Surrogate-model predictions

compound  space group  system  method  result
monoclinic HfO2  -  Nb-on-Hf substitution immediately neighbouring the Na interstitial  ML-estimated HSE06  complex binding energy for total charge 0 0.53 eV
HfZrO4  Pc  nearest-neighbor pair of substitutional Si on the Zr sublattice and a Sc atom occupying a Hf site, an ordered alloy  ML-predicted HSE06  binding energy (attraction positive) for Sc_Hf(0) + Si_Zr(+1) → Sc_Hf–Si_Zr(+1) 0.36 eV
4H-SiC  -  1NN complex of substitutional N on the C site with substitutional Te on the C site  surrogate HSE06  pair binding energy (N_C(+1) + Te_C(0) + e⁻ → N_C–Te_C(0)) 0.52 eV
bulk hexagonal BN  -  interstitial chlorine beside substitutional antimony on the boron sublattice  estimated HSE06  binding energy in the neutral charge state 1.61 eV
sapphire (Al2O3)  -  Nb substituting for Al next to a single C interstitial  estimated HSE06  pair binding energy (Nb_Al(+2) + C_i(+4) → Nb_Al–C_i(+6)) -2.67 eV
wurtzite GaN  -  P on N's site next to Sb on Ga's site  ML-HSE06  binding energy (positive if they attract) (between neutral defects) 0.03 eV
wurtzite AlN  -  Mo substituting for Al adjacent to the S_N substitutional defect  ML-estimated HSE06  binding energy associated with Mo_Al(0) + S_N(+1) → Mo_Al–S_N(+1) 0.52 eV
hexagonal La2O3  -  phosphorus atom occupying an oxygen site paired with zirconium at a lanthanum site  estimated HSE06  binding energy when E_F lies at mid-gap 0.83 eV
diamond  -  In on C's site next to Mg on C's site  ML-predicted HSE06  equilibrium binding energy at mid-gap 5.16 eV
zinc-blende InP  -  phosphorus atom occupying an indium site paired with an extra, interstitial cobalt atom  ML-HSE06  binding energy (positive if they attract) (Fermi level at mid-gap) 0.08 eV
InGaZnO4  P2/m  Ca_In-Ge_In pair, an ordered alloy  ML-estimated HSE06  binding energy of the pair in charge state 0 0.47 eV
wurtzite ZnO  P63mc  one F atom in an interstitial position and N occupying one O site on neighbouring sites  surrogate HSE06  binding energy, neutral complex from neutral partners 1.1 eV
α-quartz SiO2  -  O at an interstitial site and the Li interstitial on neighbouring sites  surrogate HSE06  defect-pair binding energy for Li_i(+1) + O_i(-1) → Li_i–O_i(0) 1.67 eV
diamond-cubic Ge  -  interstitial H atom and substitutional Pd on the Ge site on neighbouring sites  ML-estimated HSE06  binding energy of the pair in charge state 0 1.25 eV
silicon  -  vacancy on the Si sublattice with the K_i defect as its nearest neighbour  ML-estimated HSE06  charge-neutral pair binding energy 1.65 eV
zinc-blende GaAs  F-43m  Be on Ga's site next to W on Ga's site  ML-estimated HSE06  energy gain upon Be_Ga(-1) + W_Ga(0) → Be_Ga–W_Ga(-1) 0.05 eV
MgO  Fm-3m  La on Mg's site next to N on O's site  estimated HSE06  binding energy (positive if they attract) (La_Mg(+1) + N_O(+3) → La_Mg–N_O(+4)) -0.84 eV
m-ZrO2  -  pair made of a vanadium interstitial and O-site C  ML-predicted HSE06  Eb ((C_O–vanadium_i)^{+1} formed from C_O^{-1} + vanadium_i^{+2}, isolated defects minus complex) 2.45 eV
zinc-blende ZnTe  -  complex of a Ti atom occupying a Zn site and a N_i interstitial  ML-estimated HSE06  binding energy (positive if they attract) (Fermi level at the conduction band's bottom) 0.29 eV
zinc-blende SiGe  F-43m  nearest-neighbor pair of an extra, interstitial copper atom and zinc at a silicon site, an ordered alloy  ML-estimated HSE06  binding energy (positive if they attract) (Zn_Si(-1) + Cu_i(+1) → Zn_Si–Cu_i(0)) 0.76 eV
HfSiO4  I41/amd  interstitial H beside an In atom occupying a Hf site  ML-estimated HSE06  pair binding energy for a Fermi level at the conduction band's bottom -0.36 eV
beta-Ga2O3  C2/m  Mn on Ga's site next to interstitial Li  ML-HSE06  energy released by the reaction Mn_Ga(-1) + Li_i(+1) → Mn_Ga–Li_i(0) 0.55 eV
rutile SnO2  -  Al_Sn-Na_Sn complex  ML-predicted HSE06  fixed-charge binding energy (q = -3) -0.06 eV
quartz-type GeO2  -  complex of a Cl_O substitution and substitutional P on the Ge sublattice  ML-HSE06  equilibrium binding energy at the conduction band's bottom 1.53 eV
beta-Si3N4  -  P substituting for Si paired with substitutional Zr on the Si sublattice  ML-predicted HSE06  neutral-state association energy 1.32 eV
CuAu-I ordered InGaAs2  -  1NN complex of substitutional K on the In site with Hf substituting for Ga, an ordered alloy  surrogate HSE06  binding energy evaluated at the valence band's top 0.15 eV
rutile TiO2  -  C substituting for O paired with the Co interstitial at nearest-neighbour distance  estimated HSE06  binding energy of the pair in charge state +8 -0.48 eV